compound; space group; case; method; remark; result
Bi2AlSi; P4/mmm, tetragonal; -; ML-r2SCAN meta-GGA; -; single-crystal elastic constant C44 15.8 GPa
Ca2Ni2Ga15; R-3m, rhombohedral; -; ML-r2SCAN meta-GGA; -; localised surface plasmon Q factor (−ε1/ε2) for 633 nm light 0.35
MnAlZn2Rh2; Fm-3m, cubic; -; ML-r2SCAN meta-GGA; -; atomisation energy per atom 3.94 eV/atom
Hf5Mo6In; Immm, orthorhombic; -; ML-r2SCAN meta-GGA; -; imaginary dielectric function ε2 (interband only) at 1.5 eV 25.8
YAs5Sc3; P63/mcm; -; ML-r2SCAN meta-GGA; -; imaginary dielectric function ε2 (interband only) at 0.75 eV 22.5
MgZn2In6Ge3N12; I-42m, tetragonal; -; ML-r2SCAN meta-GGA; -; wavenumber of the most intense infrared band 529 cm^-1
SrRuO3(100) [Pnma]/RuSi(110) [P213] stack; -; -; ML-r²SCAN+rVV10 with HSE06 band edges; this method failed a lab check; Schottky barrier to the valence band 0.13 eV
Ni3Zn3Ge; R-3m, rhombohedral; -; ML-r2SCAN meta-GGA; -; reflectivity at 633 nm 62.3 %
MgInO3; P21/c, monoclinic; evaluated at temperature T = 300 K; ML-r2SCAN meta-GGA; -; Γ_4ph as a percentage of Γ_total for heat-carrying phonons 5.9
Sr3La2Sn3Sb9Au; Pmm2, orthorhombic; -; ML-r2SCAN meta-GGA; -; unscreened plasma energy of the conduction electrons 3.20 eV
Nd8CrCo3Pd3Pt; I4/mmm, tetragonal; -; ML-r2SCAN meta-GGA; -; speed of longitudinal sound waves 3.62 km s⁻¹
AlNbO4; Pnc2; -; ML-r2SCAN meta-GGA; -; vibrational Helmholtz free energy at 50 K 79.5 meV per atom